Estimates from a network trained on simulations.

We ran ML-HSE06 on monoclinic Ge$_{6}$N$_{14}$O$_{5}$ (space group No. 4) and found that its estimated band gap is 4.08 eV.

When boron aluminum titanium oxide glass (Al/(B+Al+Ti) = 0.37, Ti/(B+Al+Ti) = 0.21) is calculated with ML-r2SCAN (remark: a learned potential made the glass), the static dielectric constant is 8.2.

We ran ML-r²SCAN with HSE06's shift on Ge–Te–O glass (23 at.% Ge, 28 at.% Te and 49 at.% O) (remark: a learned potential made the glass; this method failed a lab check) and found that its estimated Tauc gap is 2.24 eV.

When Co2FeCrSe6 (space group R3) is calculated with ML-HSE06, the estimated band gap is 0.00 eV.

We ran ML-HSE06 on rhombohedral BaGa$_{2}$P$_{2}$O$_{7}$ (space group No. 155) and found that its electronic permittivity is 2.71.

When Tm(OH)2F (space group C222) is calculated with ML-r²SCAN and r²SCAN+rVV10, the static permittivity is 9.4.

We ran ML-r2SCAN on hafnium niobium tantalum oxide glass (Nb/(Hf+Nb+Ta) = 0.18, Ta/(Hf+Nb+Ta) = 0.13) (remark: a learned potential made the glass) and found that its static dielectric constant is 19.8.

We ran ML-r²SCAN+rVV10 on tetragonal GdTeI (space group No. 129) and found that its estimated band gap is 1.18 eV.

We ran ML-r2SCAN on AlW on top of amorphous HfSiO$_{4}$ (remark: a learned potential made the glass; this method failed a lab check) and found that its effective work function is 3.99 eV.

We ran ML-HSE06 + spin-orbit coupling on the interface of Hg$_{x}$Cd$_{1-x}$Te (x = 0.125) with MgTe (substrate: CdTe(001)) (remark: this method failed a lab check) and found that its hole barrier from the first layer into the second is 0.74 eV.

We ran ML-HSE06 on amorphous Y40Mg22Ca22Si16 oxide (remark: a learned potential made the glass) and found that its estimated gap with tail states is 4.95 eV.

We ran ML-r2SCAN on an Ir$_{2}$Si/AlN(0001) stack and found that its interface energy is 1.84 J/m².

We ran ML-r²SCAN, quasi-harmonic to first order on Zn9In2Ga4B4 (space group R3m) and found that its mean linear thermal expansion at 300 K by r2SCAN is 17.6 10⁻⁶/K.

When the interface of Al$_{0.5625}$Ga$_{0.4375}$As$_{0.375}$Sb$_{0.625}$ with In$_{0.875}$Ga$_{0.125}$As$_{0.8125}$P$_{0.1875}$ (substrate: InP(110)) is calculated with ML-HSE06 + spin-orbit coupling (remark: this method failed a lab check), the hole barrier from the first layer into the second is 0.27 eV.

When orthorhombic BaCuScZr$_{2}$Se (space group No. 63) is calculated with ML-r²SCAN+rVV10 (remark: without LO-TO splitting), the top optical phonon is 242 cm-1.

We ran ML-r²SCAN and r²SCAN+rVV10 on orthorhombic ThS$_{2}$ (space group No. 62) and found that its static permittivity is 23.9.

We ran ML-HSE06 + spin-orbit coupling on Al0.1875Ga0.8125N/In0.1875Al0.8125N on In0.3125Al0.25Ga0.4375N(10−10) (remark: this method failed a lab check) and found that its electron barrier from the first layer into the second is 0.18 eV.

When monoclinic TiBeZnSn$_{2}$Se$_{8}$ (space group No. 5) is calculated with ML-HSE06, the estimated band gap is 1.42 eV.

We ran ML-r2SCAN on crystalline Ir3MgN4 on amorphous HfO2 (remark: a learned potential made the glass; this method failed a lab check) and found that its effective work function is 4.39 eV.

When RbCl(100) on a ZnSe(110) substrate is calculated with ML-r²SCAN+rVV10 (remark: this method failed a lab check), the work of separation is 0.19 J/m².

We ran ML-r2SCAN on orthorhombic LiTaAl$_{6}$In$_{6}$Ga$_{7}$ (space group No. 65) and found that its bulk modulus is 62 GPa.

We ran ML-r²SCAN+rVV10 on FeOCl (space group Pmmn) (remark: without LO-TO splitting) and found that its top optical phonon is 628 cm-1.

When tetragonal CaCr$_{3}$Ga$_{7}$Rh$_{8}$ (space group No. 107) is calculated with ML-r2SCAN, the plasma frequency is 2.26 eV.

We ran ML-HSE06 on monoclinic Rb$_{2}$Cd$_{3}$SnP$_{4}$ (space group No. 8) and found that its estimated band gap is 0.37 eV.

When Tl dissolved in Co (hcp) at 500 K is calculated with ML-r2SCAN, the free energy of segregation to grain boundaries is -0.83 eV.

We ran ML-r²SCAN, quasi-harmonic to first order on trigonal Ca$_{3}$Ta$_{6}$O$_{11}$ (space group No. 164) and found that its mean linear thermal expansion at 300 K by r2SCAN is 5.5 10⁻⁶/K.

When In0.125Al0.375Ga0.5As/In0.375Al0.625As0.75P0.25 on InP(001) is calculated with ML-HSE06 + spin-orbit coupling (remark: this method failed a lab check), the electron barrier from the first layer into the second is 0.26 eV.

We ran ML-HSE06 on a potassium interstitial (K$_\text{i}$) in tetragonal K$_{3}$CuH$_{5}$ (space group No. 140) (remark: further charges may be stable) and found that its transition level above valence band (+1/0) is 3.11 eV.

When Bi$_{2}$MgO$_{6}$(110) with a Sr$_{2}$In$_{2}$O$_{5}$(100) overlayer is calculated with ML-r²SCAN+rVV10 with HSE06 band edges, the valence offset (film less substrate) is 1.49 eV.

We ran ML-r²SCAN+U on triclinic Ni$_{3}$Si$_{9}$O$_{16}$ (space group No. 1) and found that its bulk modulus is 50.0 GPa.

When the monoclinic NbSb2(001)/orthorhombic Ag2BaSnSe4(010) interface is calculated with ML-r²SCAN+rVV10 (remark: this method failed a lab check), the work of separation is 1.60 J/m².

We ran ML-r²SCAN+rVV10, without spin-orbit coupling, over all directions on trigonal CaZnS$_{2}$ (space group No. 156) and found that its mean electron mass is 0.28 m_e.